Surrogate-model predictions

Compound & Symmetry & Case & Theory & Remark & Result \\
\hline
wurtzite GaN & P63mc & complex of iron substituting for gallium and an oxygen atom at an interstitial site & ML-predicted HSE06 & shallow levels aren't counted & thermodynamic charge transition level (+1/0) from the valence band 0.62 eV \\
HfZrO4 & Pc & S_O-Sb_Hf pair, an ordered alloy & surrogate HSE06 & - & pair binding energy at total charge +3 0.02 eV \\
cubic GaAs & - & vanadium at an interstitial site next to As-site S & ML-HSE06 & - & E_bind ((S_As-vanadium_i)^{•} from S_As^{•} + vanadium_i^{×}, energy cost of separating the pair) 0.22 eV \\
Si & - & As on Si moving with a neighbouring V_Si, q = +1, diamond-cubic & surrogate r2SCAN & - & rate-limiting migration barrier 1.03 eV \\
zinc-blende InP & - & As substituting for In paired with Y replacing an In atom & surrogate HSE06 & - & binding energy of the 0 complex 0.22 eV \\
sinoite (Si2N2O) & - & complex of B substituting for Si and Nb replacing a Si atom & ML-estimated HSE06 & - & binding energy (positive if they attract) (B_Si(-1) + Nb_Si(-1) → B_Si–Nb_Si(-2)) -0.32 eV \\
anatase TiO2 & I41/amd & Na_Ti substitutional defect as a nearest neighbour of Co at an interstitial site & ML-predicted HSE06 & - & pair binding energy at total charge +3 0.53 eV \\
cubic diamond (C) & - & P on C's site next to interstitial N & ML-HSE06 & - & binding energy (positive if they attract) (P_C(+1) + N_i(+1) → P_C–N_i(+2)) -0.98 eV \\
monoclinic HfO2 & - & nearest-neighbour pair of Nb on the Hf sublattice and W on the Hf sublattice & ML-estimated HSE06 & - & complex binding energy with E_F at the conduction band's bottom -0.42 eV \\
monoclinic ZrO2 & - & W on Zr's site next to interstitial C & ML-estimated HSE06 & shallow levels aren't counted & transition level for +4/+2 relative to the VBM 2.34 eV \\
fluorite CeO2 & - & missing oxygen atom paired with an extra, interstitial potassium atom & surrogate HSE06 & - & energy gain upon v_O(+2) + K_i(+1) → v_O–K_i(+3) 0.06 eV \\
SiC & F-43m & N hopping via vacancies, 3C, on Si's site, paired with a vacancy of Si, charge 0 & ML-estimated r2SCAN & - & migration barrier 6.18 eV \\
monoclinic Ga2O3 & - & W at a site normally held by Ga as a nearest neighbour of Cu on the Ga sublattice & ML-predicted HSE06 & shallow levels aren't counted & ε(+1/0) above the valence band maximum 2.66 eV \\
θ-Al2O3 & - & interstitial Ta, q = +2 & estimated r2SCAN & - & energy barrier for diffusion (excluding formation) 1.42 eV \\
zinc-blende SiGe & - & C_Si-N_i complex, an ordered alloy & ML-HSE06 & shallow levels aren't counted & energy of the 0/-1 transition above the valence band top 0.62 eV \\
2H-WS2 & - & Hf_W-Se_S complex & ML-HSE06 & - & fixed-charge binding energy for Hf_W(-1) + Se_S(0) → Hf_W–Se_S(-1) 0.04 eV \\
α-quartz GeO2 & - & extra, interstitial Li atom paired with interstitial Li & estimated HSE06 & shallow levels aren't counted & ε(+2/0) referenced to the valence band edge 3.78 eV \\
wurtzite beryllium oxide & - & complex of a Zr atom occupying a Be lattice site and a vanadium interstitial & estimated HSE & - & binding energy (positive if they attract) (between neutral defects) 2.47 eV \\
InGaZnO4 & P2/m & Li_In-Si_Zn complex, an ordered alloy & ML-HSE06 & - & fixed-charge binding energy for Li_In(-1) + Si_Zn(+2) → Li_In–Si_Zn(+1) 0.88 eV \\
cubic Y2O3 & Ia-3 & sodium on the yttrium site paired with interstitial oxygen & estimated HSE06 & - & complex binding energy, Na_Y(-1) + O_i(0) → Na_Y–O_i(-1) 1.01 eV \\
cuprite Cu2O & - & nearest-neighbour configuration of the As_O substitutional defect and the O monovacancy & ML-predicted HSE06 & shallow levels aren't counted & ε(0/-1) above the valence band maximum 0.85 eV \\
2H-WSe2 & - & nearest-neighbor pair of a Li atom at an interstitial site and Nb in place of one W atom & estimated HSE06 & - & binding energy (positive if they attract) (Fermi level at the conduction band's bottom) 0.4 eV \\
HfSiO4 & I41/amd & nearest-neighbor pair of substitutional Zr on the Hf sublattice and a Ga_O substitution & ML-estimated HSE06 & shallow levels aren't counted & -2/-3 transition level relative to the CBM (downward) 1.25 eV \\
diamond-cubic Ge & - & nearest-neighbor pair of Ni substituting for Ge and As substituting for Ge & ML-HSE06 & shallow levels aren't counted & transition level above valence band (+1/-1) 0.13 eV \\